Estimates, from a fitted model

# ML-estimated highest phonon frequency [cm^-1]; ML-estimated bulk modulus B [GPa]; ML-estimated Young modulus [gigapascals]; ML-estimated melting temperature [kelvin]
Al3 B4 Gd1 Se12: 815 38.0 44 1101
Cl4 Er1 Li1: 308 27.4 29 876
Al2 Ba3 Br2 O5: 840 58 70 1674
SrGd2NiO5: 746 135 170 2241
La8Ga2SeO18: 765 119 130 2045
SrMo4P2O16: 1086 56 90 1142
I1 Pr5 Sm3: 138 34.8 47 1283
C1 N1 Na1 Te1: 2160 15.1 17 580
C2 Na2 Ni1: 1745 41.8 55 1150
K1 Ni1 P1: 437 39.4 50 1133
Nb1 S6 V2: 417 53 70 1378
C9 F5 Se1: 1961 10.8 13 546
Bi0.93Na0.07FeO3: 659 110 110 1331
Ag3 Mn1 Nd3 S1 Te6: 231 48.5 56 1275
Rb2PtN2: 1079 32.8 40 956
Br9 Er3 Hg1 I2: 228 15.7 20 830
aluminium monotelluride: 408 27.9 37 1198
Sb0.25Hg0.75: 114 36.6 24 427
Be1 Fe2 O4 (Fd-3m, #227): 815 194 220 1712
Nd6MnN3O8: 722 145 170 1951
Sb3 Se6 Si2: 430 36.3 41 889
Hf0.43Zr0.57SiO4: 1028 234 280 2207
Ag1 C1 N1 Se1 (Pnma, #62): 2211 16.2 17 502
Bi1 Dy1 O3: 611 86 110 1690
Pd0.6Ti5.4O11 (P-1, #2): 843 188 200 1777
Cu1 O2 Tb1: 671 125 100 2106
Nd4Lu3Cl3O9: 624 99 120 2070
Ca2BO3F: 1414 92 90 1833
Ta0.92Nb0.08Fe1.14Te3: 255 34.6 52 1262
Co1 Nd1 Se3: 242 74 90 1399
Be2 P2 Sr1 (P-3m1, #164): 558 77 140 1906
B4 Ga3 O12 Sm1: 1352 173 180 1516